Surrogate-model predictions

Calculations on SrSn(001) [Cmcm]/Tb₂O₂Te(101) [I4/mmm] with surrogate r²SCAN+rVV10 (remark: this method failed a lab check: work of separation) yield a work of separation per unit area of 0.9 J m⁻².
With surrogate r²SCAN+rVV10, we obtain for Ta₅N₆(0001) [P6₃/mcm]/Zn(0001) [P6₃/mmc] a work of separation per unit area of 2.2 J m⁻².
With surrogate r²SCAN+rVV10, we obtain for ScAuSn(110) [F4̄3m]/CuCl(110) [F4̄3m] a work of separation per unit area of 1.2 J m⁻².
With surrogate r²SCAN+rVV10, we obtain for HfSi₂(010) [Cmcm]/Nb₃Se₄(101̄0) [P6₃/m] a work of separation per unit area of 1.6 J m⁻².
With surrogate r²SCAN+rVV10, we obtain for F-43m AlAs(110) on Fm-3m K2PdCl6(110) a work of separation per unit area of 0.8 J m⁻².
With surrogate r²SCAN+rVV10, we obtain for CaCl₂(100) [Pnnm]/Zn₂SnO₄(001) [Imma] [spinel (100)] a work of separation per unit area of 0.6 J m⁻².
Calculations on MgGeO₃(110) [C2/c]/Ga₄GeO₈(201̄) [C2/m] with surrogate r²SCAN+rVV10 yield a work of separation per unit area of 0.8 J m⁻².
Calculations on NbIr(100) [P4/mmm]/InGaN₂(010) [Pmc2₁] [wurtzite (10-10)] with surrogate r²SCAN+rVV10 (remark: this method failed a lab check: work of separation) yield a work of separation per unit area of 3.1 J m⁻².
Calculations on TiIr₃(110) [Pm3̄m]/BiFeO₃(112̄0) [R3c] with surrogate r²SCAN+rVV10 (remark: this method failed a lab check: work of separation) yield a work of separation per unit area of 3.3 J m⁻².
With surrogate r²SCAN+rVV10, we obtain for TiB₂(0001) [P6/mmm]/YCuS₂(001) [Pnma] (remark: this method failed a lab check: work of separation) a work of separation per unit area of 2.6 J m⁻².
With surrogate r²SCAN+rVV10, we obtain for PrHg(110) [Pm3̄m]/K₂SO₄(001) [Pnma] (remark: this method failed a lab check: work of separation) a work of separation per unit area of 0.5 J m⁻².
With surrogate r²SCAN+rVV10, we obtain for Fm-3m Ag(110) on P-3m1 Mg3Sb2(0001) (remark: this method failed a lab check: work of separation) a work of separation per unit area of 1.5 J m⁻².